monolayer MoSSe (S side down) on IrTe2; ML-r2SCAN+rVV10 with HSE06 band edges (remark: this method failed a lab check); Schottky barrier height for electrons: 0.57 eV
Si-terminated 312 MAX-structured Ti$_3$SiC$_2$(0001) covered by Cr(110); ML-r2SCAN+rVV10 (remark: this method failed a lab check); work of separation (WoS): 4.18 J/m²
junction between Ca$_{0.5}$Pb$_{0.5}$Zr$_{0.75}$Sn$_{0.25}$O$_3$ and Pb$_{0.5}$Sr$_{0.5}$ZrO$_3$ grown on SrHf$_{0.75}$Ti$_{0.25}$O$_3$(001); an ML model of a dielectric-dependent hybrid + spin-orbit coupling (remark: this method failed a lab check); valence band lineup (Ca$_{0.5}$Pb$_{0.5}$Zr$_{0.75}$Sn$_{0.25}$O$_3$ measured from Sr$_{0.5}$Pb$_{0.5}$ZrO$_3$): 0.00 eV
Cu$_3$AsS$_4$(110) [Pmn2$_1$] with a LaYO$_3$(110) [Pnma] overlayer; ML-r2SCAN+rVV10 with HSE06 band edges; valence band lineup (LaYO$_3$ measured from Cu$_3$AsS$_4$): -1.59 eV
ZrMnAu$_2$(20-1) surface (#12); ML-r2SCAN+rVV10; surface formation energy: 1.63 J/m²
Gd$_4$Cr$_3$S$_3$O$_{24}$(001) surface (#19); an ML model of the study of adsorption in HSE06 (starting from r2SCAN's structures); E$_{ads}$ of OH (HSE06): 2.06 eV
Cu$_3$Au(111)/MoSSe monolayer (Se side down) junction; ML-r2SCAN+rVV10; ideal work of separation (unrelaxed): 0.75 J/m²
Ni$_3$ZrN$_3$ (#148); ML-DFT-r2SCAN; plasma frequency: 2.39 eV